Neural-network predictions for known or invented materials (not first-principles results).

According to ML-r²SCAN, ordered Cd0.5Zn0.5S [#8] (at 300 K) has an isotopically pure lattice thermal conductivity of 9.8 W/(m K).
At the ML-r²SCAN level, Mg2Si2GaAs3 [#5] shows a mean lattice thermal conductivity with one isotope of each element at 300 K by the Boltzmann equation in r2SCAN of 13.3 W/(m K).
According to ML-r²SCAN+rVV10, the lithium gold sulfide LiAuS2 [#12] (at 300 K) has an isotopically pure lattice thermal conductivity of 5.1 W/(m K).
At the ML-r²SCAN+U level, MnZnB2O6 [#6] (at 300 K) shows an isotopically pure lattice thermal conductivity of 8.8 W/(m K).
At the ML-r²SCAN level, the lead hafnium oxide PbHf3O8 [#1] shows a mean lattice thermal conductivity with one isotope of each element at 300 K by the Boltzmann equation in r2SCAN of 5.6 W/(m K).
At the ML-r²SCAN level, SrIrO4 [P21/m] (at 300 K) shows an isotopically pure lattice thermal conductivity of 4.2 W/(m K).
According to ML-r²SCAN, Si3As4O12 [I-43d] (at 300 K) has an isotopically pure lattice thermal conductivity of 2.77 W/(m K).
At the ML-r²SCAN+U+rVV10 level, Co2Fe2Sc3Rb2Cl20 [#5] (at 300 K) shows an isotopically pure lattice thermal conductivity of 0.62 W/(m K).